crystal	symmetry	method	bulk modulus [GPa]
FeIr₄Ge	F4̄3m	ML-r2SCAN	271
Y4CuGa3	Pmm2	ML-r2SCAN	70